Machine-learning estimates, not calculations

1. WSi2(110) on top of ZrW2(100): surrogate r2SCAN+rVV10 work of separation (WoS) 4.61 J/m2
2. BP(111)B on top of ZnO(0001)B: surrogate r2SCAN+rVV10 work of separation (WoS) 2.35 J/m2
3. Co2FeAl(110) on top of SrMg(100): surrogate r2SCAN+rVV10 work of separation (WoS) 2.19 J/m2
4. LaCuOS(102) on top of GaAs(110): surrogate r2SCAN+rVV10 work of separation (WoS) 0.87 J/m2
5. YMg(111) on top of GdAlO3(110): surrogate r2SCAN+rVV10 (remark: this method failed a lab check: work of separation) work of separation (WoS) 2.15 J/m2
6. Fm-3m Ni(100) on Fm-3m Ag(100): surrogate r2SCAN+rVV10 work of separation (WoS) 2.99 J/m2
7. Pm-3m BaMoO3(111) on P4132 Ta3Al2C(100): surrogate r2SCAN+rVV10 work of separation (WoS) 3.17 J/m2
8. ScPdSb(110) on top of K3Bi(10-10): surrogate r2SCAN+rVV10 work of separation (WoS) 0.75 J/m2
9. W2B(101) on top of LaRu2(110): surrogate r2SCAN+rVV10 work of separation (WoS) 5.59 J/m2
10. NiF2(101) on top of GeS(100): surrogate r2SCAN+rVV10 work of separation (WoS) 0.39 J/m2
11. Ag3Sn(100) on top of NbSe2(0001): surrogate r2SCAN+rVV10 work of separation (WoS) 0.9 J/m2
12. NaCl(100) on top of BaAgSb(11-20): surrogate r2SCAN+rVV10 work of separation (WoS) 0.36 J/m2
13. Ni3N(10-11) on top of Ti2InN(0001): surrogate r2SCAN+rVV10 work of separation (WoS) 4.85 J/m2
14. In(001) on top of Cu3TaTe4(100): surrogate r2SCAN+rVV10 (remark: this method failed a lab check: work of separation) work of separation (WoS) 0.68 J/m2
15. Ti3Ge(110) on top of Pd16S7(110): surrogate r2SCAN+rVV10 work of separation (WoS) 3.82 J/m2
16. CuAl2(110) on top of Ru2Si(100): surrogate r2SCAN+rVV10 work of separation (WoS) 4.77 J/m2
17. HfTe2(0001) on top of Sb(0001): surrogate r2SCAN+rVV10 work of separation (WoS) 0.28 J/m2
18. Ba3SiO5(110) on top of rhombohedral LaAlO3(01-12): surrogate r2SCAN+rVV10 work of separation (WoS) 1.76 J/m2
19. ThN(100) on top of KF(100): surrogate r2SCAN+rVV10 (remark: this method failed a lab check: work of separation) work of separation (WoS) 1.07 J/m2
20. Fm-3m NbN(100) on Fm-3m LaSe(100): surrogate r2SCAN+rVV10 work of separation (WoS) 1.25 J/m2
21. TiSb2(101) on top of Sn(101): surrogate r2SCAN+rVV10 work of separation (WoS) 1.22 J/m2
22. SiGe(110) on top of SrTiO3(110): surrogate r2SCAN+rVV10 work of separation (WoS) 1.79 J/m2
23. Pd5B2(100) on top of IrGe(001): surrogate r2SCAN+rVV10 work of separation (WoS) 2.8 J/m2
24. Er(0001) on top of CaAg(111): surrogate r2SCAN+rVV10 work of separation (WoS) 1.79 J/m2